# Output of a DFT surrogate

Within ML-r²SCAN, TaRu on top of Ge(100) is found to have an energy per unit interface area of 0.51 J/m².

PdSn on top of N-terminated diamond(111) was studied in ML-r²SCAN, where its energy per unit interface area equals 4.46 J/m².

ErBi on top of InGaP₂(001) was studied in ML-r²SCAN, where its energy per unit interface area equals -0.21 J/m².

V₂C on top of AlGaN₂(0001) was studied in ML-r²SCAN, where its energy per unit interface area equals 1.06 J/m².

V₃Sb on top of 3C-SiC(100) was studied in ML-r²SCAN, where its energy per unit interface area equals 2.21 J/m².

LaTe on top of β-Ga₂O₃(100) was studied in ML-r²SCAN, where its energy per unit interface area equals -2.46 J/m².

Within ML-r²SCAN, Sc₃RuC₄ on top of AlGaN₂(0001) is found to have an energy per unit interface area of -0.04 J/m².

Zr3Au on CdSe(10-10) was studied in ML-r²SCAN, where its energy per unit interface area equals -0.50 J/m².

Zr on α-Ga2O3(0001) was studied in ML-r²SCAN, where its energy per unit interface area equals -5.62 J/m².

Sc₅Si₃ on top of AlP(001) was studied in ML-r²SCAN, where its energy per unit interface area equals 0.09 J/m².

Within ML-r²SCAN, HfNi₂Ga on top of H-terminated diamond(100) is found to have an energy per unit interface area of 1.68 J/m².

Within ML-r²SCAN, Nb₄N₅ on top of InGaP₂(110) is found to have an energy per unit interface area of 1.63 J/m².

TaSn₂ on top of 4H-SiC(0001) was studied in ML-r²SCAN, where its energy per unit interface area equals 1.77 J/m².

Within ML-r²SCAN, HfGe2 on 6H-SiC(000-1) is found to have an energy per unit interface area of 1.45 J/m².

Within ML-r²SCAN, IrO₂ on top of β-Ga₂O₃(-201) is found to have an energy per unit interface area of 1.56 J/m².

WC on top of InGaP₂(001) was studied in ML-r²SCAN, where its energy per unit interface area equals 2.15 J/m².